Estimates from a network trained on simulations for real and hypothetical materials

Crystal	Symmetry	Case	Method	Remark	Ionisation energy [eV]
Hf<sub>2</sub>N<sub>2</sub>S	P-3m1	(01-11) face, from the bulk band edges	ML-HSE06	-	5.57
Ca<sub>4</sub>Ta<sub>2</sub>O<sub>9</sub>	P2<sub>1</sub>/c	(100) face, from the bulk band edges	ML-HSE06	-	6.59
Y2ScLaS6	P21/c	(010) surface, from the bulk band edges	ML-HSE06	-	6.36
Cs<sub>8</sub>TlCd<sub>2</sub>IBr<sub>12</sub>	P1	(011) face, from the bulk band edges	ML-HSE06	-	5.99
GaLaF<sub>6</sub>	P-1	(010) face, from the bulk band edges	ML-HSE06	-	10.97
Be<sub>7</sub>Si<sub>3</sub>GeN<sub>10</sub>	C222	(001) face, from the bulk band edges	ML-HSE06	-	6.73
Zn2Cd2Sb2TeAs	P-1	(010) surface, from the bulk band edges	ML-HSE06	-	4.96
K3Sc4Sb2Se4S8	P1	(100) surface, from the bulk band edges	ML-r²SCAN	-	5.01
Mg<sub>3</sub>SrS<sub>4</sub>	P4/mmm	(110) face, from the bulk band edges	ML-r²SCAN+rVV10	-	4.91
Sr<sub>2</sub>GeO<sub>4</sub>	Pnma	(100) face, from the bulk band edges	ML-r²SCAN	-	4.61
BaCrO<sub>4</sub>	P2<sub>1</sub>/c	(001) face, from the bulk band edges	ML-HSE06	-	8.25
Sr3Tm2O6	I4/mmm	(103) surface, from the bulk band edges	ML-r²SCAN+U	4f levels left out	3.43
LiSr<sub>3</sub>RuO<sub>6</sub>	R-3c	(01-12) face, from the bulk band edges	ML-r²SCAN	-	2.94
Li<sub>3</sub>Ca<sub>2</sub>NpS<sub>6</sub>	C2/m	(110) face, from the bulk band edges	ML-r²SCAN	-	5.10
Ga(SO<sub>4</sub>)F	P-1	(001) face, from the bulk band edges	ML-r²SCAN	-	10.10
C<sub>18</sub>H<sub>38</sub>FeN<sub>14</sub>Ni	P-1	(01-1) face, from the bulk band edges	ML-HSE06	-	5.47
trirutile CuTa<sub>2</sub>O<sub>6</sub>	-	(110) face, from the bulk band edges	ML-r²SCAN+U	-	7.30
C8H8Br2WN2S2	C2/c	(112) surface, from the bulk band edges	ML-r²SCAN+rVV10	-	5.51
Cs<sub>2</sub>WS<sub>4</sub>	Pnma	(001) face, from the bulk band edges	ML-HSE06	-	5.58
Mg<sub>15</sub>OsSi<sub>16</sub>O<sub>48</sub>	Cm	(10-1) face, from the bulk band edges	ML-r²SCAN	-	4.01
Cu2Be2GeO5	P21/m	(001) surface, from the bulk band edges	ML-HSE06	-	5.64
AgScHfS<sub>4</sub>	Imma	(101) face, from the bulk band edges	ML-HSE06	-	4.97
PrTeCl	P4/nmm	(101) face, from the bulk band edges	ML-r²SCAN+rVV10	4f levels left out	5.72
double perovskite Y<sub>2</sub>NiMnO<sub>6</sub>	-	(010) face, from the bulk band edges	ML-HSE06	-	6.87